ML-r2SCAN meta-GGA gives dilute-limit Bi incorporation in fcc Rh a heat of solution ΔH_sol from the pure element of 0.99 eV. ML-r2SCAN meta-GGA gives MnAl3Cu3S4O4 (P-3m1, No. 164) a B_0 of 125 GPa. ML-r2SCAN meta-GGA predicts that Y2VOs3 (P6_3/mmc, No. 194) has a B_0 of 192 GPa. ML-r2SCAN meta-GGA predicts that TiRu2O6 (P4mm) has a B_0 of 253 GPa. ML-r2SCAN+rVV10 gives Sb (0001)/Ni2Si (210) (remark: this method failed a lab check) a reversible work per unit area to separate the interface into two free surfaces of 1.30 J/m2. ML-r2SCAN+U predicts that a neutral Mo monovacancy (V_Mo) in MgMoO3 (Cmcm, No. 63) (molybdenum chemical potential at its upper limit) has a defect formation energy of 3.82 eV. ML-r2SCAN+rVV10 predicts that bilayer InOI (remark: this method failed a lab check) has an energy per unit area required to separate the layers of 0.227 J/m2. ML-r2SCAN meta-GGA predicts that Ce7Mg7Pt6 (P1) has a shear modulus of 24.7 GPa. ML-r2SCAN meta-GGA predicts that a (110) slab of HfTi2Si (Cmcm, No. 63) has a vacuum work function of 3.58 eV. ML-r2SCAN+rVV10 predicts that a PdAs2 (100)/BaSnO3 (110) stack, coincidence cell 4 (remark: this method failed a lab check) has a work per unit area to separate the interface into two free surfaces of 1.17 J/m2. ML-r2SCAN meta-GGA predicts that BaIr4Sn12 (Im-3, No. 204) has a predicted band gap of 0.00 eV. ML-r2SCAN+rVV10 gives the (10-1) surface of CsTh2Mn2AlTe7 (P21/c) (from the bulk band edges) a VBM depth below vacuum of 4.21 eV. ML-r2SCAN meta-GGA predicts that Hf13Ta3N16 (Pm-3m, No. 221) has a B_0 of 296 GPa. ML-r2SCAN meta-GGA gives Sn solute in Ag at 400 K a segregation free energy at grain boundaries (ΔF_seg) of -0.17 eV. ML-r2SCAN+rVV10 with HSE06 band edges gives Zn (0001)/LiYF4 (112) a Schottky barrier Φ_n of 3.82 eV. ML-r2SCAN meta-GGA predicts that a (001) slab of SrGe2O5 (Cmce, No. 64) has a VBM depth below vacuum of 5.40 eV. ML-r2SCAN meta-GGA predicts that BaMnAl4 (Pmma, No. 51) has a Drude plasma energy ħΩ_p of 2.62 eV. ML-HSE06 hybrid DFT predicts that Si0.82Sr0.18O1.416N0.27 glass (remark: a learned potential made the glass) has a predicted band gap including tail states of 4.59 eV. ML-r2SCAN+rVV10 with HSE06 band edges gives SrNiF6 (11-20) with a Ta2N (10-10) overlayer (remark: this method failed a lab check) a Schottky barrier Φ_n of 0.45 eV. ML-r2SCAN+rVV10 predicts that the Sc (0001)–monolayer MoSSe (Se side down) interface has an unrelaxed interfacial cleavage energy of 1.97 J/m2. ML-r2SCAN meta-GGA gives Ba2Y2Fe2CuAg (P4/mbm) a Drude plasma energy ħΩ_p of 2.24 eV. ML-r2SCAN+rVV10 gives a LaOS (110)/BaAl2O4 (0001) stack (remark: this method failed a lab check) a work per unit area to separate the interface into two free surfaces of 1.58 J/m2. an ML model of the study of adsorption in HSE06+D4 (starting from r2SCAN's structures) predicts that a (116) slab of BaSrW2O8 (I-4m2, No. 119) has a ΔE_ads of H (HSE06-D4) of 1.33 eV. ML-r2SCAN+U and HSE06 gives RbMoO(AsO4)Br (P4/nmm, No. 129) a static dielectric constant ε_0 of 8.5.